{"formula": "Bi(0001) in contact with tetragonal zirconia-structured ZrO2(001)", "xc": "ML-r2SCAN+rVV10", "remark": "this method failed a lab check", "work of separation [J/m²]": 0.35}
{"formula": "Be(0001) in contact with TaSi2(11−21)", "xc": "ML-r2SCAN+rVV10", "remark": "this method failed a lab check", "work of separation [J/m²]": 3.00}
{"formula": "Ta(110) in contact with NbC(001)", "xc": "ML-r2SCAN+rVV10", "remark": "this method failed a lab check", "work of separation [J/m²]": 3.88}
{"formula": "Ni(001) on TiSi(001) (FeB structure)", "xc": "ML-r2SCAN+rVV10", "remark": "this method failed a lab check", "work of separation [J/m²]": 4.30}
{"formula": "Ru(0001) in contact with Al2SiO5(001)", "xc": "ML-r2SCAN+rVV10", "remark": "this method failed a lab check", "work of separation [J/m²]": 1.12}
{"formula": "Bi(0001) on W2C(101) (ζ-Fe2N structure)", "xc": "ML-r2SCAN+rVV10", "remark": "this method failed a lab check", "work of separation [J/m²]": 1.67}
{"formula": "Os(0001) in contact with B-terminated MoB2(0001)", "xc": "ML-r2SCAN+rVV10", "remark": "this method failed a lab check", "work of separation [J/m²]": 4.51}
{"formula": "Ir(111) in contact with TiSi-terminated Ti5Si3(0001)", "xc": "ML-r2SCAN+rVV10", "remark": "this method failed a lab check", "work of separation [J/m²]": 5.00}